Surrogate-model predictions

With estimated r2SCAN+rVV10, we obtain for P63/mmc AuSn(10-10) on P21212 Pd7Se4(110) a work of separation (WoS) of 2.07 J/m2.
Calculations on a Pt (001) coating on Ru-terminated RuSi (111) (caesium chloride structure) with estimated r2SCAN+rVV10 (remark: this method has passed no lab check, and failed one on pairs that react) yield an interfacial cleavage energy of 4 J/m2.
Calculations on a cubic VH₂ (111)/tetragonal NbAs (101) stack with estimated r2SCAN+rVV10 yield a work of separation (WoS) of 2.29 J/m2.
With estimated r2SCAN+rVV10, we obtain for a face-centered cubic Pd (100)/β-Li₃Sb (110) stack (remark: this method failed a lab check: work of separation) a work of separation (WoS) of 2.62 J/m2.
Calculations on Pt(001) on Ti-ended Ti2GaC(0001) (211 MAX structure) with estimated r2SCAN+rVV10 (remark: this method has passed no lab check, and failed one on pairs that react) yield an interfacial cleavage energy of 6.73 J/m2.
Calculations on a rhombohedral Ti₈C₅ (0001)/body-centered cubic W (100) stack with estimated r2SCAN+rVV10 yield a work of separation (WoS) of 5.4 J/m2.
Calculations on a tetragonal FePt (100)/wurtzite-derived Zn₂PN₃ (100) stack with estimated r2SCAN+rVV10 (remark: this method failed a lab check: work of separation) yield a work of separation (WoS) of 1.56 J/m2.
Calculations on P63/mmc Ti(10-10) on Pnma Mg2SiO4(100) with estimated r2SCAN+rVV10 (remark: this method failed a lab check: work of separation) yield a work of separation (WoS) of 2.08 J/m2.
Calculations on a TaN (112̄0) [P6̄m2]/body-centered cubic Nb (100) stack with estimated r2SCAN+rVV10 yield a work of separation (WoS) of 3.99 J/m2.
With estimated r2SCAN+rVV10, we obtain for P63/mmc NbSe2(0001) on C2/m Ni3Sn4(001) a work of separation (WoS) of 1.16 J/m2.
With estimated r2SCAN+rVV10, we obtain for Cmcm Y3Ge4(001) on P63/mmc PtSn(10-11) a work of separation (WoS) of 2.66 J/m2.
Calculations on Cmcm ZrTe5(010) on P6222 NbSi2(10-10) with estimated r2SCAN+rVV10 yield a work of separation (WoS) of 1.23 J/m2.
Calculations on Fd-3m ZrW2(100) on I4/mcm Ta2B(001) with estimated r2SCAN+rVV10 yield a work of separation (WoS) of 5.11 J/m2.
With estimated r2SCAN+rVV10, we obtain for a L12 VRh₃ (100)/cubic ZnSe (100) stack (remark: this method failed a lab check: work of separation) a work of separation (WoS) of 2.33 J/m2.
With estimated r2SCAN+rVV10, we obtain for a cubic LaTe (100)/marcasite-type OsSb₂ (101) stack (remark: this method failed a lab check: work of separation) a work of separation (WoS) of 1.82 J/m2.
With estimated r2SCAN+rVV10, we obtain for a hexagonal MoC (112̄0)/cubic V₃Sb (110) stack a work of separation (WoS) of 5.77 J/m2.
With estimated r2SCAN+rVV10, we obtain for P6/mmm TaB2(10-12) on Imma SiB3(100) (remark: this method failed a lab check: work of separation) a work of separation (WoS) of 3.92 J/m2.
Calculations on a hexagonal Hf₅Ge₃ (101̄0)/cubic BaO (100) stack with estimated r2SCAN+rVV10 (remark: this method failed a lab check: work of separation) yield a work of separation (WoS) of 1.78 J/m2.
Calculations on a cubic SrHg (110)/cubic SrZrO₃ (110) stack with estimated r2SCAN+rVV10 (remark: this method failed a lab check: work of separation) yield a work of separation (WoS) of 1.31 J/m2.
Calculations on a monoclinic Co₂Al₉ (001)/cubic GaN (100) stack with estimated r2SCAN+rVV10 (remark: this method failed a lab check: work of separation) yield a work of separation (WoS) of 4.17 J/m2.
With estimated r2SCAN+rVV10, we obtain for an orthorhombic V₆Si₅ (010)/orthorhombic Nb₅B₆ (010) stack a work of separation (WoS) of 4.2 J/m2.
Calculations on a hexagonal WN (0001)/orthorhombic Pt₃Ge₂ (100) stack with estimated r2SCAN+rVV10 yield a work of separation (WoS) of 4.34 J/m2.
Calculations on I41/amd Sn(100) on Ibam Ba2ZnBi2(011) with estimated r2SCAN+rVV10 (remark: this method failed a lab check: work of separation) yield a work of separation (WoS) of 0.94 J/m2.
With estimated r2SCAN+rVV10, we obtain for a monoclinic BiO₂ (111)/orthorhombic YCuS₂ (100) stack a work of separation (WoS) of 1.72 J/m2.
Calculations on a 3C-Ag (100)/cubic LaH₂ (111) stack with estimated r2SCAN+rVV10 yield a work of separation (WoS) of 1.55 J/m2.
With estimated r2SCAN+rVV10, we obtain for a tetragonal TaRu (101)/zircon-type HfSiO₄ (110) stack (remark: this method failed a lab check: work of separation) a work of separation (WoS) of 1.96 J/m2.
With estimated r2SCAN+rVV10, we obtain for a rhombohedral perovskite LaCuO₃ (011̄2)/cubic TiC (100) stack a work of separation (WoS) of 3.1 J/m2.
With estimated r2SCAN+rVV10, we obtain for a cubic YIr₂ (110)/orthorhombic GdAlO₃ (001) stack (remark: this method failed a lab check: work of separation) a work of separation (WoS) of 1.93 J/m2.
With estimated r2SCAN+rVV10, we obtain for Pmc21 AlGaN2(010) [wurtzite (10-10)] on Immm K2PtS2(011) a work of separation (WoS) of 0.61 J/m2.
With estimated r2SCAN+rVV10, we obtain for a cubic LiZn (100)/D0a Cu₃Al (021) stack a work of separation (WoS) of 2.18 J/m2.
With estimated r2SCAN+rVV10, we obtain for a cubic RuAl (100)/tetragonal Bi₂O₂Se (101) stack (remark: this method failed a lab check: work of separation) a work of separation (WoS) of 2.5 J/m2.
With estimated r2SCAN+rVV10, we obtain for Im-3m Na(110) on P6/mmm BaAg5(11-21) a work of separation (WoS) of 0.96 J/m2.